These calculated values have been blurred a little, so none is exact

monoclinic HfO2 [P21/c], F at an interstitial site next to one Si atom in place of a host Hf atom; approximate HSE06 (remark: the host may rearrange around Si_Hf–F_i(0); Si_Hf–F_i can rearrange into a lower defect; the host may rearrange around F_i(0); F_i can rearrange into a lower defect); charge-neutral pair binding energy: 1.38 eV
monoclinic ZrO2, Ga on Zr's site; approximate HSE06 (remark: the host may rearrange around Ga_Zr(+1); the host may rearrange around Ga_Zr(+2)); E_C − ε(+2/+1): 5.42 eV